Task: estimate the ML-DFT (r2SCAN) result for PtPd4Au3 (I4/mmm).
Answer: absorption of a small sphere in water (400 to 700 nm) 18.3 μm²/μm³

Task: estimate the ML-DFT (r2SCAN) result for Pt2 Sc2 Si1 Sn1 Sr2 (P$\bar{3}$).
Answer: absorption of a small sphere in water (400 to 700 nm) 18.1 μm²/μm³

Q: What does ML-DFT (r2SCAN) give for Al2 N5 Ta4 Te5 (Pbam)?
A: The absorption of a small sphere in water (400 to 700 nm) is 8.25 μm²/μm³.

Q: What does ML-DFT (r2SCAN) give for Ti13 Zn1 (C2/m)?
A: The absorption of a small sphere in water (400 to 700 nm) is 13.6 μm²/μm³.

Q: What does ML-DFT (r2SCAN) give for Au1 Ni5 Zn6 (Cmmm)?
A: The absorption of a small sphere in water (400 to 700 nm) is 23.8 μm²/μm³.

Task: estimate the ML-DFT (r2SCAN) result for Au5Sr (Cmmm).
Answer: absorption of a small sphere in water (400 to 700 nm) 29.2 μm²/μm³

Task: estimate the ML-DFT (r2SCAN) result for Bi2Pt2In15 (R-3m).
Answer: absorption of a small sphere in water (400 to 700 nm) 8.79 μm²/μm³

Task: estimate the ML-DFT (r2SCAN) result for Au3 Pd4 Zr1 (I4/mmm).
Answer: absorption of a small sphere in water (400 to 700 nm) 11.7 μm²/μm³

Task: estimate the ML-DFT (r2SCAN) result for Fe2Zn5Pd (I4/mmm).
Answer: absorption of a small sphere in water (400 to 700 nm) 16.5 μm²/μm³

Q: What does ML-DFT (r2SCAN) give for Ca2 Ir1 Mg4 Rh1 (Amm2)?
A: The absorption of a small sphere in water (400 to 700 nm) is 23.6 μm²/μm³.

Task: estimate the ML-DFT (r2SCAN) result for Ag3 Cu2 In1 Zn4 (P$\bar{4}$m2).
Answer: absorption of a small sphere in water (400 to 700 nm) 15.6 μm²/μm³

Task: estimate the ML-DFT (r2SCAN) result for Lu2 O3 Sc1 (Pmmn).
Answer: absorption of a small sphere in water (400 to 700 nm) 37.4 μm²/μm³

Task: estimate the ML-DFT (r2SCAN) result for Ga3 Ru1 Sn2 Yb6 (Fm$\bar{3}$m).
Answer: absorption of a small sphere in water (400 to 700 nm) 17.4 μm²/μm³

Q: What does ML-DFT (r2SCAN) give for Co1 Ge2 Sc2 (I4$_1$/amd)?
A: The absorption of a small sphere in water (400 to 700 nm) is 12.4 μm²/μm³.

Task: estimate the ML-DFT (r2SCAN) result for Sc3 Sr1 Zn2 (Cmcm).
Answer: absorption of a small sphere in water (400 to 700 nm) 23.5 μm²/μm³

Task: estimate the ML-DFT (r2SCAN) result for Ag12 Au3 Si1 (P4/mmm).
Answer: absorption of a small sphere in water (400 to 700 nm) 31.5 μm²/μm³

Q: What does ML-DFT (r2SCAN) give for YAgBi2 (P4/nmm)?
A: The absorption of a small sphere in water (400 to 700 nm) is 12.8 μm²/μm³.

Task: estimate the ML-DFT (r2SCAN) result for Al1 Au6 Sr1 (R$\bar{3}$m).
Answer: absorption of a small sphere in water (400 to 700 nm) 19.8 μm²/μm³

Task: estimate the ML-DFT (r2SCAN) result for Mo2 P3 Te2 W2 (R3m).
Answer: absorption of a small sphere in water (400 to 700 nm) 7.22 μm²/μm³

Q: What does ML-DFT (r2SCAN) give for YAgMg5 (P4/mmm)?
A: The absorption of a small sphere in water (400 to 700 nm) is 19.1 μm²/μm³.

Task: estimate the ML-DFT (r2SCAN) result for Ca6 Fe5 Ge1 (Cmmm).
Answer: absorption of a small sphere in water (400 to 700 nm) 25.2 μm²/μm³

Q: What does ML-DFT (r2SCAN) give for Mg4 Ti1 Zr1 (P4/mmm)?
A: The absorption of a small sphere in water (400 to 700 nm) is 14.1 μm²/μm³.

Q: What does ML-DFT (r2SCAN) give for Ca3Rh4Ge4 (I-43m)?
A: The absorption of a small sphere in water (400 to 700 nm) is 19.6 μm²/μm³.

Q: What does ML-DFT (r2SCAN) give for Mn2 Ta3 Y1 (P4/mmm)?
A: The absorption of a small sphere in water (400 to 700 nm) is 10.9 μm²/μm³.